These calculated values have been blurred a little, so none is exact

When an In_Hf substitution in polar orthorhombic HfO2 is calculated with approximate HSE06, the ε(0/-1) − E_V is 0.22 eV.
We ran approximate HSE06 on S on C's site next to interstitial N in 4H-SiC and found that its transition level for +1/-1 relative to the VBM is 2.73 eV.
When B on Ga's site next to Cu on Ga's site in zinc-blende GaAs is calculated with approximate HSE06, the location of ε(0/-1) above the valence band edge is -0.76 eV.
We ran approximate HSE06 on a complex of Sc occupying one Al site and O substituting for N at nearest-neighbour separation in wurtzite AlN [P63mc] and found that its energy of the 0/-1 transition above the valence band top is 5 eV.
When the first-neighbour pair formed by a single As atom replacing N and S on the N sublattice in α-GaN is calculated with approximate HSE06, the +2/+1 charge-state transition energy above the VBM is -0.02 eV.
We ran approximate HSE06 on a complex of a calcium atom occupying an yttrium site and silicon on the yttrium site in cubic Y2O3 [Ia-3] and found that its +1/0 ionization level above the VBM is 1.41 eV.
When Se on the Si sublattice as a nearest neighbour of N occupying one Si site in diamond cubic Si [Fd-3m] is calculated with approximate HSE06, the transition level above valence band (+1/0) is 1.18 eV.
We ran approximate HSE06 on the S_N-V_B complex in c-BN (remark: S_N–v_B(0) has rearranged away from the named sites) and found that its +1/0 thermodynamic level (from VBM) is 1 eV.
When B on Ge's site in α-quartz GeO2 [P3121] is calculated with approximate HSE06 (remark: the host may rearrange around B_Ge(+1)), the +1/0 thermodynamic level (from VBM) is -0.32 eV.
When N on O's site next to Sn on Si's site in α-quartz SiO2 is calculated with approximate HSE06 (remark: the host may rearrange around N_O–Sn_Si(+3); N_O–Sn_Si(+3) may not be converged; the host may rearrange around N_O–Sn_Si(+2)), the transition level for +3/+2 relative to the VBM is 0.59 eV.
When a complex of N on the O site and Si at a Hf site in HfSiO4 [I41/amd] is calculated with approximate HSE06 (remark: N_O–Si_Hf(+5) may not be converged; N_O–Si_Hf(+4) may not be converged), the +5/+4 level relative to the VBM is 0.38 eV.
When Mg on Zr's site next to Sr on Zr's site in monoclinic ZrO2 [P21/c] is calculated with approximate HSE06 (remark: the host may rearrange around Mg_Zr–Sr_Zr(0); the host may rearrange around Mg_Zr–Sr_Zr(-2)), the transition level above valence band (0/-2) is 1.13 eV.
When the V_Ge defect with interstitial F as its nearest neighbour in Ge-I is calculated with approximate HSE06, the transition level above valence band (-2/-3) is 0.42 eV.
We ran approximate HSE06 on the B-on-Si substitution with substitutional Al on the Si site as its nearest neighbour in β-Si3N4 and found that its transition level for -1/-2 relative to the VBM is 1.72 eV.
We ran approximate HSE06 on N on O's site next to a vacancy of O in ZrSiO4 [I41/amd] (remark: N_O–v_O(+4) may not be converged) and found that its thermodynamic charge transition level (+4/+3) from the valence band is 0.45 eV.
We ran approximate HSE06 on a complex of Al on the Hf sublattice and the Y-on-Zr substitution at nearest-neighbour separation in HfZrO4 [Pc] (an ordered alloy) (remark: the host may rearrange around Al_Hf–Y_Zr(0)) and found that its ε(0/-2) above the valence band maximum is 1.09 eV.